Neural-network predictions (not calculations).

When tetragonal AuCuSr2N [P4/mmm] is calculated with ML-DFT-r2SCAN, the ωp,max is 4.9 eV.
When Ca5CePd6 [Cmmm] is calculated with ML-DFT-r2SCAN, the second-order elastic constant C11 is 96 GPa.
We ran ML-DFT-r2SCAN on a-Fe0.5W0.05B0.45 (remark: a learned potential made the glass) and found that its mean coordination number (MCN) is 11.
We ran ML-DFT-r2SCAN on tetragonal NiMg2LaCa [P4/mmm] and found that its reflectance at the local minimum of the reflection spectrum is 48 %.
When hexagonal CrMo3N3 [P63/mmc] is calculated with ML-DFT-r2SCAN, the net magnetization is 0.00 μ_B/atom.
We ran ML-DFT-r2SCAN on LaSc3Co8Ni4Ir4 [P31m] and found that its electronic DOS at the Fermi energy is 0.67 per eV per atom.
When rhombohedral NdYSe2 [R-3m] is calculated with ML-r2SCAN+rVV10, the vibrational free energy F_vib at T = 1000 K is -454 meV per atom.
We ran ML-DFT-r2SCAN on Ca3Pd2Ni [Cmmm] and found that its electronic DOS at the Fermi energy is 0.32 per eV per atom.
We ran ML-r2SCAN+rVV10 on orthorhombic CuC6Ge2H4SCl [Ima2] and found that its volume per atom is 13 A^3/atom.
When triclinic BiYRbSbAs4O16 [P-1] (evaluated at temperature T = 300 K) is calculated with ML-DFT-r2SCAN, the anharmonic linewidth/frequency (heat-capacity-weighted, %) is 3.4.
We ran ML-DFT-r2SCAN on trigonal V8SrSi10 [P-3m1] and found that its spin polarisation of the current is -4 %.
We ran ML-r2SCAN+rVV10 on tetragonal Al2CuAgTe4 [I-4] (evaluated at temperature T = 300 K) and found that its κph is 4 W m⁻¹ K⁻¹.
When orthorhombic Co2TiPo3F2 [Pnma] is calculated with ML-r2SCAN+U and HSE06, the highest infrared-active longitudinal optical mode frequency is 430 1/cm.
When orthorhombic Fe9Ga12Si4 [Pmma] is calculated with ML-DFT-r2SCAN, the highest spin moment in any atom-centred sphere is 2.3 Bohr magnetons.
We ran ML-DFT-r2SCAN on rhombohedral CrNbO2 [R-3m] and found that its zero-point vibrational energy (ZPVE) is 62 meV per atom.
We ran ML-DFT-r2SCAN on monoclinic In4Mg5 [C2/m] and found that its ωp,max is 7.5 eV.